ML estimates for possibly hypothetical materials.

- Y2GeRuO8 (space group C2): ML-DFT-r2SCAN log moment slope with log volume 0.14
- Sr2Bi2O7 (space group Imma): ML-DFT-r2SCAN vibrational free energy (200 K) 38.9 meV/atom